Estimated by a model fitted to DFT

Q: What does ML-estimated r2SCAN+rVV10 give for Cmcm ScGe(111) on P63mc GaN(11-20) (remark: this method failed a lab check: work of separation)?
A: The work of separation (WoS) is 2.16 J/m^2.

Task: estimate the ML-estimated r2SCAN+rVV10 result for tantalum nitride (10-10) [P-6m2]/tetragonal niobium phosphide (103).
Answer: work of separation (WoS) 1.26 J/m^2

Q: What does ML-estimated r2SCAN+rVV10 give for Ta(110) on MgF2(101) (rutile structure) (remark: this method failed a lab check: a work of adhesion's change between two substrates)?
A: The interfacial cleavage energy is 0.94 J/m^2.

Task: estimate the ML-estimated r2SCAN+rVV10 result for cubic MgCu2(111)/rhombohedral RbSmSe2(0001) (remark: this method failed a lab check: work of separation).
Answer: work of separation (WoS) 0.44 J/m^2

Task: estimate the ML-estimated r2SCAN+rVV10 result for Fm-3m Pt(110) on Imma BaAg2(011).
Answer: work of separation (WoS) 2.71 J/m^2

Task: estimate the ML-estimated r2SCAN+rVV10 result for tetragonal indium(101)/hexagonal SrIn2P2(0001) (remark: this method failed a lab check: work of separation).
Answer: work of separation (WoS) 1.43 J/m^2

Q: What does ML-estimated r2SCAN+rVV10 give for Fm-3m Pt(100) on P4/nmm LaOF(101) (remark: this method failed a lab check: work of separation)?
A: The work of separation (WoS) is 1.29 J/m^2.

Task: estimate the ML-estimated r2SCAN+rVV10 result for rhombohedral aluminum fluoride (0001)/trigonal SrMg2Sb2(0001).
Answer: work of separation (WoS) 0.87 J/m^2

Q: What does ML-estimated r2SCAN+rVV10 give for cubic zirconium nitride (100)/rhombohedral NaScO2(0001) (remark: this method failed a lab check: work of separation)?
A: The work of separation (WoS) is 0.45 J/m^2.

Q: What does ML-estimated r2SCAN+rVV10 give for trigonal titanium diselenide (0001)/hexagonal YCu5(10-10)?
A: The work of separation (WoS) is 2 J/m^2.

Q: What does ML-estimated r2SCAN+rVV10 give for Pm-3m YbPd(110) on P-3m1 SiTe2(0001)?
A: The work of separation (WoS) is 1.82 J/m^2.

Q: What does ML-estimated r2SCAN+rVV10 give for cubic TmAu(110)/tetragonal silver indium selenide (101) (remark: this method failed a lab check: work of separation)?
A: The work of separation (WoS) is 1.79 J/m^2.

Task: estimate the ML-estimated r2SCAN+rVV10 result for cubic lanthanum bismuthide (100)/cubic Ti3InN(100).
Answer: work of separation (WoS) 1.39 J/m^2

Q: What does ML-estimated r2SCAN+rVV10 give for orthorhombic Ba3GeO(010)/tetragonal zirconia(100)?
A: The work of separation (WoS) is 1.4 J/m^2.

Q: What does ML-estimated r2SCAN+rVV10 give for Fm-3m Th(110) on P-6m2 TaN(11-20)?
A: The work of separation (WoS) is 4.06 J/m^2.

Q: What does ML-estimated r2SCAN+rVV10 give for monoclinic arsenic trisulfide (010)/cubic potassium telluride (110)?
A: The work of separation (WoS) is 0.35 J/m^2.